Output of a DFT surrogate:

Task: estimate the ML-HSE result for NpWO4 in P2/c.
Answer: αe 11.8 Å³ per formula unit

Task: estimate the ML-r²SCAN and r²SCAN+rVV10 result for C8H14O12Pd2 in F-43m.
Answer: αe 18.5 Å³ per formula unit

Task: estimate the ML-HSE result for NaAsS2 in P21/c.
Answer: αe 12.9 Å³ per formula unit

Q: What does ML-HSE give for AgGeAsS in Pmn21?
A: The αe is 16.4 Å³ per formula unit.